Task: estimate the ML-r²SCAN result for non-crystalline Fe0.75W0.1Al0.04B0.11 (remark: a learned potential made the glass).
Answer: density 8.9 g/cm^3

Q: What does ML-r²SCAN give for amorphous Fe74Nb20B6 (remark: a learned potential made the glass)?
A: The density is 7.9 g/cm^3.

Task: estimate the ML-r²SCAN+rVV10 result for Ag0.16Al0.15As0.09Se0.6 glass (remark: a learned potential made the glass).
Answer: density 5.1 g/cm^3

Q: What does ML-r²SCAN+rVV10 give for amorphous In75Sn16Si9 oxide (remark: a learned potential made the glass)?
A: The density is 6.5 g/cm^3.

Task: estimate the ML-r²SCAN+rVV10 result for silicon zirconium oxynitride glass (Zr/(Si+Zr) = 0.16, N/(N+O) = 0.66) (remark: a learned potential made the glass).
Answer: density 3.3 g/cm^3

Task: estimate the ML-r²SCAN+rVV10 result for amorphous Si79Mg21 oxynitride with 41% N (remark: a learned potential made the glass).
Answer: density 2.8 g/cm^3

Q: What does ML-r²SCAN+rVV10 give for amorphous La50Bi22Si20Ta8 oxide (remark: a learned potential made the glass)?
A: The density is 6.4 g/cm^3.

Task: estimate the ML-r²SCAN+rVV10 result for tungsten titanium oxynitride glass (Ti/(W+Ti) = 0.39, N/(N+O) = 0.62) (remark: a learned potential made the glass).
Answer: density 7.3 g/cm^3